Surrogate-model predictions

surrogate r2SCAN run on GaN, vacancy-assisted Cd on Ga sites (with V_Ga) in the -4 charge state, wurtzite finished: diffusion barrier = 2.21 eV
ML-predicted HSE06 run on 4H-SiC (P63mc), Nb_C-Te_C pair (remark: shallow levels aren't counted) finished: thermodynamic +2/+1 level above the valence band = 1.97 eV
ML-HSE06 run on zinc-blende SiGe, single Si vacancy with Ru at a site normally held by Ge as its nearest neighbour, an ordered alloy finished: energy lowering upon pairing, Ru_Ge(0) + v_Si(-2) → Ru_Ge–v_Si(-2) = 2.19 eV
ML-estimated HSE06 run on wurtzite AlN, single Al vacancy next to the N_i defect finished: energy released by the reaction v_Al(-2) + N_i(0) → v_Al–N_i(-2) = 2.93 eV